Properties predicted by machine learning for materials that may not exist

formula  space group  system  theory  work function [eV]
MgZr2MoN4  #119  (101)-oriented surface  ML-r2SCAN meta-GGA  2.86
Mn4YCa4  #139  (001)-oriented surface  ML-r2SCAN meta-GGA  2.80